Values estimated by a neural network for known or invented materials (not simulated directly)

| Formula | Space group | Case | Method | Result |
|---|---|---|---|---|
| tetragonal SnBeCu₂Te₄ | I4̄2m | - | ML-DFT-r2SCAN | mean κ_lat at room temperature with no phonon–isotope scattering (r2SCAN phonon BTE) 11 W m⁻¹ K⁻¹ |
| rhombohedral TiCd₄O₆ | R3̄c | for T = 300 K | ML-DFT-r2SCAN | isotope-pure lattice thermal conductivity (LTC) 2.4 W m⁻¹ K⁻¹ |
| Sr2AgAlO6 | Fm-3m | at 300 K | ML-r2SCAN+U | isotope-pure lattice thermal conductivity (LTC) 7 W m⁻¹ K⁻¹ |
| monoclinic Sc₂OHf₂N₄ | C2/c | for T = 300 K | ML-DFT-r2SCAN | isotope-pure lattice thermal conductivity (LTC) 12 W m⁻¹ K⁻¹ |
| trigonal V₁₆NbTa₇O₃₆ | P3c1 | for T = 300 K | ML-DFT-r2SCAN | isotope-pure lattice thermal conductivity (LTC) 11 W m⁻¹ K⁻¹ |
| orthorhombic NbScO₃ | Pmmn | temperature: 300 | ML-DFT-r2SCAN | mean κ_lat at room temperature with no phonon–isotope scattering (r2SCAN phonon BTE) 24 W m⁻¹ K⁻¹ |
| orthorhombic Te₆O₁₁Br₂ | Cmcm | - | ML-DFT-r2SCAN | mean κ_lat at room temperature with no phonon–isotope scattering (r2SCAN phonon BTE) 1.2 W m⁻¹ K⁻¹ |
| ZrTl4Ag4SnS12 | R32 | at 300 K | ML-DFT-r2SCAN | isotope-pure lattice thermal conductivity (LTC) 0.5 W m⁻¹ K⁻¹ |
| orthorhombic HfNiBeS₄ | Pnma | for T = 300 K | ML-r2SCAN+rVV10 | isotope-pure lattice thermal conductivity (LTC) 6 W m⁻¹ K⁻¹ |
| CaGa2Ge2F12 | Pca21 | at 300 K | ML-DFT-r2SCAN | isotope-pure lattice thermal conductivity (LTC) 1.0 W m⁻¹ K⁻¹ |
| orthorhombic LuS₂H | Cmc2₁ | for T = 300 K | ML-r2SCAN+rVV10 | isotope-pure lattice thermal conductivity (LTC) 6 W m⁻¹ K⁻¹ |
| tetragonal KClO₃ | I4cm | temperature: 300 | ML-DFT-r2SCAN | mean κ_lat at room temperature with no phonon–isotope scattering (r2SCAN phonon BTE) 1.0 W m⁻¹ K⁻¹ |
| triclinic BiMnO₅P | P1̄ | for T = 300 K | ML-r2SCAN+U | isotope-pure lattice thermal conductivity (LTC) 2.8 W m⁻¹ K⁻¹ |
| CaZn2P2 | P-3m1 | - | ML-DFT-r2SCAN | mean κ_lat at room temperature with no phonon–isotope scattering (r2SCAN phonon BTE) 7 W m⁻¹ K⁻¹ |
| trigonal HoI₃ | P3̄1m | for T = 300 K | ML-r2SCAN+rVV10 | isotope-pure lattice thermal conductivity (LTC) 0.8 W m⁻¹ K⁻¹ |
| orthorhombic Pb₂SO | Pmc2₁ | temperature: 300 | ML-r2SCAN+rVV10 | mean κ_lat at room temperature with no phonon–isotope scattering (r2SCAN phonon BTE) 1.5 W m⁻¹ K⁻¹ |